None of the values below was calculated or measured; each is a machine-learned estimate of what the named method would yield. Some random noise has been added.

For interstitial Fe added to a monovacancy with four Ga substituted in its first shell in diamond cubic Si (Fd-3m), ML-HSE06 gives the interstitial detachment energy (cost of moving the added interstitial far from the cluster, all species neutral) as 1.7 eV.
Entry for an interstitial boron atom neighboring aluminum incorporated on the silicon sublattice ($\mathrm{B_{i}}$–$\mathrm{Al_{Si}}$) in zinc-blende Si$_{0.5}$Ge$_{0.5}$ (ordered alloy structure): ML-HSE06 pairing energy for neutral pair from neutral constituents (positive = bound) = about 1.74 eV.
[ML-HSE06] The pairing energy for neutral pair from neutral constituents (positive = bound) for the complex formed by a phosphorus-for-silicon substitution and a palladium-for-silicon substitution (P_Si–Pd_Si) in zinc-blende Si0.5Ge0.5 (long-range-ordered alloy) is 1.2 eV.
Checked the ML-HSE06 E$_b$ (neutral defects, > 0 is attractive) for the Ti interstitial neighboring a substitutional Bi atom in diamond-cubic germanium and got 0.39 eV.
Here the total binding energy for a vacant site bordered by three S and one In in substitutional positions in diamond cubic Si (Fd-3m) (remark: all defects neutral) is given by ML-HSE06 as 9.3 eV.
For the (S(i)–Al(Ge)) defect complex in zinc-blende SiGe (alloy in an ordered configuration), ML-HSE06 gives the binding energy (positive if they attract) (between neutral defects) as about 0.8 eV.
Question: For the Fe_Ge–La_Ge center in zincblende Si₀.₅Ge₀.₅ (an ordered alloy), what is the binding energy Eb (neutral defects, positive means attraction) in ML-HSE06? Answer: 1.4 eV.
Here the binding energy (neutral pair from neutral constituents, positive = bound) for the (O_i + Mg_Ge) complex in zinc-blende SiGe (F-43m, compositionally ordered alloy) is given by ML-HSE06 as about 2.18 eV.
Based on ML-HSE06, the binding energy of the added interstitial for the O interstitial bound to the dopant-decorated vacancy GeV in Si (elemental silicon) (remark: all defects neutral) is estimated at about 2.4 eV.
The ML-HSE06 result for the binding energy (neutral defects, energy released on pairing) of interstitial Co next to interstitial O in diamond-cubic Ge (Fd-3m) is 0.7 eV.
We consider the Y-Sr pair (Y_{Ge}–Sr_{Ge}) in diamond-cubic germanium (#227), for which the ML-HSE06 binding energy E_b for neutral pair from neutral constituents (positive = bound) is 2.51 eV.
Within the ML-HSE06 approximation, the binding energy (positive if they attract) (between neutral defects) for a substitutional phosphorus impurity next to a substitutional zinc impurity in diamond-cubic Ge takes the value 1.81 eV.
Result for Ta in an interstitial position neighboring H in an interstitial position in zinc-blende Si$_{0.5}$Ge$_{0.5}$ (ordered alloy), ML-HSE06 level, binding energy of the complex (isolated defects minus complex) for neutral pair from neutral constituents: 1.6 eV.
